ML estimates for possibly hypothetical materials (not calculations)

ML-r2SCAN+rVV10 with HSE06 band edges gives a Fm-3m TaC(100)/R-3c AlF$_{3}$(01-12) stack (remark: this method failed a lab check) an electron barrier of 1.6 eV.
ML-r2SCAN+rVV10 predicts that Sr8Co7BPt7Rh (Cmc21) has a formation energy of -0.4 eV per atom.
ML-HSE06 gives CeLa$_{4}$Nb$_{6}$O$_{24}$Sr (P-1) a predicted band gap of 3.7 eV.
ML-r2SCAN+U predicts that CaF$_{6}$Mn (R-3) has a hole mass of 12 m_e.
ML-r2SCAN+rVV10 predicts that melt-quenched amorphous 91.7SiO$_{2}$–4.2B$_{2}$O$_{3}$–4.2TiO$_{2}$ (mol%) (remark: a learned potential made the glass) has a formation energy of -3.0 eV/atom.
ML-HSE06+SOC gives Ge$_{0.28125}$Si$_{0.71875}$/Ge$_{0.25}$Si$_{0.75}$ grown on Si$_{0.71875}$Ge$_{0.28125}$(001) (remark: this method failed a lab check) an electron barrier from the first layer into the second of 0.0 eV.
ML-r2SCAN+rVV10 predicts that a Pm-3m KZnF$_{3}$(100)/R-3m CaCN$_{2}$(01-12) junction (remark: this method failed a lab check) has a work of separation of 1.0 J/m².
ML-r2SCAN predicts that Hg in Cu at 750 K has a free energy of segregation to grain boundaries of -0.5 eV.
ML-r2SCAN gives Ga$_{3}$Mg$_{6}$Nb$_{3}$Ni$_{3}$Sn (Amm2) a plasma frequency of 2.4 eV.
ML-r2SCAN gives Al$_{4}$Ga$_{3}$Ir$_{3}$La$_{5}$ (P4/mmm) a shear modulus of 41 GPa.
ML-r2SCAN predicts that Co$_{6}$Ga$_{3}$Mn (P4/mmm) has a formation energy of -0.2 eV per atom.
ML-r2SCAN with hybrid band edges gives amorphous Sc0.6Tm0.4O1.5 on GaN (remark: a learned potential made the glass; this method failed a lab check; 4f levels left out) an electron barrier of 1.6 eV.
ML-HSE06 gives a (110)-oriented surface of As$_{6}$Si$_{2}$Sr$_{5}$ (Pbam) (from the bulk band edges) an ionization energy of 2.2 eV.
ML-r2SCAN predicts that BaMgMnSc$_{2}$Zn$_{2}$ (P4mm) has a predicted band gap of 0.0 eV.
ML-r2SCAN+rVV10 with HSE06 band edges predicts that In on Cd's site in Cd7ZnTe8 (F-43m) (remark: further charges may be stable) has a transition level above valence band (+1/0) of 1.6 eV.
ML-HSE06 gives a (211)-oriented surface of C$_{21}$H$_{25}$NO$_{6}$ (P1) (from the bulk band edges) an ionization energy of 6.2 eV.
ML-HSE06 gives Ga vacancy in Ga2SiSe5 (C2221) (remark: further charges may be stable) a transition level above valence band (0/-1) of 0.7 eV.
ML-r2SCAN with HSE06 band edges gives the $\mathrm{Vac_{Ba}}$ defect in BaNiS$_{3}$ (P6$_{3}$/mmc) (defect formation energy minimized over growth conditions) (remark: further charges may be stable) a formation energy with Fermi level in mid gap of 2.0 eV.
ML-r2SCAN+rVV10 predicts that Ba$_{2}$BiO$_{6}$Y (Fm-3m) has a bulk modulus of 135 GPa.
ML-r2SCAN+rVV10 predicts that monolayer SnSe2 on Td-WTe2 has a unrelaxed work of separation of 0.3 J/m².
ML-r2SCAN gives Ba8Ca7ZrO4(O2)14 (C2) a bulk modulus of 82 GPa.
ML-r2SCAN gives a (001)-oriented surface of FIKLiO$_{2}$ (P1) (from the bulk band edges) an ionization energy of 5.5 eV.
ML-r2SCAN with HSE06 band edges predicts that O vacancy in AlNbO4 (I41md) (remark: further charges may be stable) has a transition level above valence band (+1/0) of 3.5 eV.
ML-HSE06 predicts that Cs$_{2}$N$_{2}$O$_{2}$Sc$_{3}$Tl (C2) has a predicted band gap of 0.1 eV.
ML-r2SCAN+rVV10 predicts that C2/m CuAl(001) on I4/mmm Ca4Bi2O(001) (remark: this method failed a lab check) has a work of separation of 1.3 J/m².
ML-r2SCAN+rVV10 gives melt-quenched amorphous Si$_{0.68}$B$_{0.28}$Y$_{0.04}$O$_{1.361}$N$_{0.319}$ (remark: a learned potential made the glass) a formation energy of -2.5 eV/atom.
ML-r2SCAN gives BaNi$_{9}$P$_{2}$ (I4$_{1}$/amd) a bulk modulus of 156 GPa.
ML-r2SCAN predicts that Ce$_{2}$N$_{2}$Se (P-3m1) has an electron effective mass of 8 electron masses.
ML-r2SCAN gives NaO$_{3}$V (Cc) a hole mass of 4 m_e.
ML-HSE06, on the structure from r2SCAN+U gives In$_{6}$MnO$_{25}$V$_{7}$ (Cm) an electronic permittivity of 4.4.
ML-r2SCAN gives BaPdPtSn$_{2}$ (P4/nmm) a plasma frequency of 4.3 eV.
ML-r2SCAN gives the $\mathrm{Vac_{Ge}}$ (q = 0) defect in GeO$_{3}$Pd (Pmma) (at the Ge-rich extreme) a formation energy of 6.6 eV.